Estimated by a model fitted to DFT

Pnma Co2Si(100) on P4/nmm LiOH(001) was studied in surrogate r2SCAN+rVV10 (remark: this method failed a lab check: work of separation), where its separation work equals 0.9 J m-2.

the monoclinic ZrTe₃ (001)/orthorhombic CoAsS (010) interface was studied in surrogate r2SCAN+rVV10 (remark: this method failed a lab check: work of separation), where its separation work equals 0.43 J m-2.

the cubic YB₆ (110)/orthorhombic NiB (111) interface was studied in surrogate r2SCAN+rVV10, where its separation work equals 2.61 J m-2.

Within surrogate r2SCAN+rVV10, P21212 Pd7Se4(110) on Pmmn Cu3Ge(001) is found to have a separation work of 2.19 J m-2.

Within surrogate r2SCAN+rVV10, the 6H SiC (0001)A/rhombohedral Ba₃Nb₂O₈ (0001) interface is found to have a separation work of 2.28 J m-2.

the cubic ScPt₃ (110)/cubic TiNiSn (110) interface was studied in surrogate r2SCAN+rVV10 (remark: this method failed a lab check: work of separation), where its separation work equals 4.37 J m-2.

Within surrogate r2SCAN+rVV10, P63/mmc Sr(0001) on Pm-3m Sc3InN(111) is found to have a separation work of 1.73 J m-2.

the tetragonal NbRu (110)/orthorhombic ScGe (001) interface was studied in surrogate r2SCAN+rVV10, where its separation work equals 3.14 J m-2.

Within surrogate r2SCAN+rVV10, the cubic Co₃O₄ (110)/cubic BaSe (100) interface is found to have a separation work of 1.29 J m-2.

I4/mcm Hf2Ge(112) on P-3m1 Ti2O(01-11) was studied in surrogate r2SCAN+rVV10, where its separation work equals 3.05 J m-2.

the cubic PdGa (110)/orthorhombic Si₂CN₄ (100) interface was studied in surrogate r2SCAN+rVV10 (remark: this method failed a lab check: work of separation), where its separation work equals 1.23 J m-2.

Within surrogate r2SCAN+rVV10, the cubic Ba₃SnO (110)/monoclinic ZrTe₃ (101̄) interface is found to have a separation work of 1.12 J m-2.